formula	symmetry	system	functional	remark	result
Pb₆GeO₈	#216	-	ML-r2SCAN+rVV10	-	estimated band gap Eg 2.5 eV
Fe₆GeGa₂(221̄) surface	#12	-	ML-DFT-r2SCAN	-	WF 4.6 eV
Nb2FeSn3Bi3Au18	Pmma	-	ML-DFT-HSE06	-	estimated band gap Eg 0.0 eV
largely disordered Al3Zr on amorphous SiO2	-	-	ML-DFT-r2SCAN	a learned potential made the glass	unrelaxed work of separation 1.1 J/m^2
Bi₄Zn₂O(112) surface	#139	-	ML-DFT-r2SCAN	-	WF 4.1 eV
Na3HfTi3O3F13	Cmc21	-	ML-DFT-r2SCAN	-	mh 11 m_e
Ca₄CdS₅	#160	Br_S	ML-DD-RSH-CAM	further charges may be stable	(+/0) thermodynamic transition level above the valence band edge 4.0 eV
In₀.₀₆₂₅Al₀.₁₈₇₅Ga₀.₇₅As/Ge, strained to GaAs (001)	-	-	ML-HSE06+SOC	this method failed a lab check	barrier height for electrons going from In₀.₀₆₂₅Al₀.₁₈₇₅Ga₀.₇₅As to Ge -0.1 eV
I41/a CaWO4(001) on Fm-3m BaO(100)	-	-	ML-r2SCAN+rVV10	this method failed a lab check	ideal work of separation 0.6 J/m^2
ZrTaCoNi	#12	-	ML-DFT-PBEsol	-	formation energy per atom -0.3 eV per atom
cubic KZnF₃(110)/trigonal SiO₂(101̄0), coincidence cell 2	-	-	ML-r2SCAN+rVV10 with HSE06 band edges	-	barrier height for holes going from KZnF₃ to SiO₂ 0.5 eV
Sr4Ca18MgPt4	Aem2	-	ML-DFT-r2SCAN	-	plasma frequency 2.1 eV
amorphous Al₅₃Y₂₆B₁₄Te₇	-	-	ML-DFT-r2SCAN	a learned potential made the glass	mass density 3.9 g cm⁻³
C9H12ClN3O4	P-1	-	ML-GW (G₀W₀@r2SCAN)	-	estimated band gap Eg 4.8 eV
Sc₅Al₅Ru₃Au	#139	-	ML-DFT-r2SCAN	-	intrinsic resistivity at 300 K 47 μΩ cm
film of orthorhombic Sr₂Ta₂O₇(010) on cubic Mg₃NF₃(100)	-	-	ML-r2SCAN+rVV10	this method failed a lab check	ideal work of separation 0.9 J/m^2
amorphous Ti57Pt23Te16Nb4 oxide	-	-	ML-r2SCAN+rVV10	a learned potential made the glass	energy of formation from the elements -2.5 eV per atom
HfRhZn(210) surface	#62	-	ML-DFT-r2SCAN	-	WF 4.2 eV
Co₂GaGe(001) surface	#4	-	ML-DFT-r2SCAN	-	WF 4.6 eV
K₄TeO₅	#2	-	ML-r2SCAN+rVV10	-	bulk modulus K 50 GPa
indium metal (In)	#139	Fe as a dilute alloying solute	ML-DFT-r2SCAN	-	heat of solution with respect to the pure elemental solute 1.4 eV
NbPtO₃N	#46	-	ML-DFT-HSE06	-	estimated band gap Eg 1.8 eV
Sr12Ga2Fe3N12	Pmm2	-	ML-DFT-r2SCAN	-	high-frequency dielectric constant ε∞ (r2SCAN) 6.5
LiAcAsH	#129	-	ML-DFT-r2SCAN	-	bulk modulus K 55 GPa